amorphous SiAsSe (atomic ratio Si:As:Se = 10:41:49) / ML-r2SCAN+rVV10 (remark: a learned potential made the glass) / density: 4.1 g/cm³
SnIBr (P3m1) / ML-DFT (r2SCAN) / electronic permittivity by r2SCAN: 5.7
amorphous InTeSe (atomic ratio In:Te:Se = 18:36:46) / ML-DFT (r2SCAN) (remark: a learned potential made the glass) / static dielectric constant: 26
amorphous BC:H (31 at.% B, 26 at.% C and 43 at.% H, density 2.004 g/cm³) / ML-r2SCAN+rVV10 (remark: a learned potential made the glass) / Young's modulus: 192 GPa
amorphous Ta19.9Si7La3.7O69.4 / ML-r2SCAN+rVV10 (remark: a learned potential made the glass) / density: 6.3 g/cm³
rhombohedral NaSrCa3NbO7 (No. 148), at T = 300 K / ML-DFT (r2SCAN) / isotopically pure lattice thermal conductivity: 4 W/(m K)
orthorhombic Ca6Sc2P3S3 (No. 38) / ML-DFT (r2SCAN) / shear modulus: 44 GPa
orthorhombic Pt2TiSi (platinum titanium silicide) (No. 63) / ML-DFT (r2SCAN) / shear modulus: 81 GPa
KNb0.5Ta0.5O3–KNb0.25Ta0.75O3 heterointerface, pseudomorphic on BaSn0.75Ge0.25O3(001) / an ML model of a dielectric-dependent hybrid+SOC (remark: this method failed a lab check) / hole barrier from the first layer into the second: 0.1 eV
1L MoSe2 in contact with NbC(100) / ML-r2SCAN+rVV10 / unrelaxed work of separation: 0.7 J/m²
amorphous P57Te43 / ML-DFT (r2SCAN) (remark: a learned potential made the glass) / static dielectric constant: 26
triclinic (BrH4)2VO(K2O7) (No. 2) / ML-r2SCAN+U+rVV10 / hole mass: 16 m_e
orthorhombic intermetallic Zn10Mo2W3 (No. 53), Zn vacancy hopping, path: the easiest / ML-r2SCAN on a learned potential's paths / migration barrier: 0.5 eV
ZrIr3/β-Ga2O3(100) stack / ML-r2SCAN with HSE06 band edges (remark: this method failed a lab check) / electron barrier: 0.4 eV
tetragonal ZrMn2O6 (zirconium manganese oxide) (No. 136) / ML-r2SCAN+U / bulk modulus: 232 GPa
orthorhombic Na2CaBr4 (sodium calcium bromide) (No. 65), (010) surface plane / ML-r2SCAN+rVV10 / surface energy: 0.2 J/m2
monoclinic CdTi2O2(PO4)2 (No. 14), Cd_Ti–Ti_Cd double antisite, charge: 0 / ML-r2SCAN+U / energy to exchange two nearby atoms: 2.2 eV
BaCu2ZnSe3 (P42/mmc), Zn and Cu on each other's sites, charge: 0 / ML-r2SCAN+rVV10 / energy to exchange two nearby atoms: 0.5 eV
Fe3Pd13 (P4/mmm), (100) surface / ML-DFT (r2SCAN) / work function: 4.6 eV
CoN (P63/mmc) / ML-DFT-PBEsol / predicted band gap: 0.0 eV
monolayer MoSSe (Se side down) on RhTe2 / ML-r2SCAN+rVV10 / unrelaxed work of separation: 0.3 J/m²
ZnAl2SnP4 (I-42m), Sn on Al's site, in the growth that favours it most / ML-r2SCAN with HSE06 band edges (remark: further charges may be stable) / formation energy with Fermi level in mid gap: 0.1 eV
tetragonal BaMn2P2 (barium manganese phosphide) (No. 139), (001) surface plane / ML-DFT (r2SCAN) / surface energy: 0.8 J/m2
tetragonal Mn11Ge3O14 (No. 94) / ML-hybrid DFT (HSE06) / predicted band gap: 1.8 eV